Estimates, from a fitted model

Columns: ML-estimated static relative permittivity; ML-estimated volume per atom [Å³]; ML-estimated linear thermal expansion coefficient [10⁻⁶/K]; ML-estimated Debye characteristic temperature [K]; ML-estimated heat of formation [eV/atom]
Ba3SnO5 is 19.3 17.72 12.3 305 -2.75
Al0.91In0.09N is 9.7 10.86 4.2 832 -1.48
Ba3Sr2Nb4O15 is 57 14.23 12.1 399 -3.20
K4MnF6 is 6.2 17.43 26.1 340 -2.99
SiMoSeO6 is 10.5 13.12 13.7 370 -1.92
Sr2Mg0.2Si2Ni0.8O7 is 8.2 13.67 10.3 493 -3.07
NdTiNbO6 is 34.7 12.72 7.5 467 -3.35
LiTaSiMoO8 is 13.4 12.51 7.7 415 -2.64
Nd1.4Y0.6S2O is 19.9 20.5 11.3 314 -2.95
La2B6H6O15 is 8.0 9.69 12.5 463 -2.44
Sc2CdTe4Se3Bi2 is 42.8 28.9 14.1 185 -0.82
KNbMgO4 is 8.9 15.32 13.9 401 -2.84
Ta2ZnNi3O9 is 15.0 10.56 9.3 463 -2.19
NdSI (neodymium sulfoiodide) is 11.5 32.3 17.2 181 -2.11
Ni0.3Mg0.7O (Fm-3m) is 9.4 9.28 11.4 796 -2.54
Ba2NdNb0.92Ta0.08O6 (C2/m) is 42.9 15.67 7.8 359 -3.34